Surrogate-model predictions

We ran estimated r2SCAN+rVV10 on the Pt3Si(110)/tetragonal YSi2(001) interface and found that its work of separation is 3.66 J/m². When I4/mmm TaNi2(110) on F-43m GaAs(100) is calculated with estimated r2SCAN+rVV10 (remark: this method failed a lab check: work of separation), the work of separation is 2.42 J/m². When the Ir3Si(101)/TbHg(111) interface is calculated with estimated r2SCAN+rVV10, the work of separation is 4.04 J/m². We ran estimated r2SCAN+rVV10 on SiC(110) (zinc blende structure) with an AgMg(110) overlayer (remark: this method failed its lab check) and found that its work of separation is 2.02 J/m².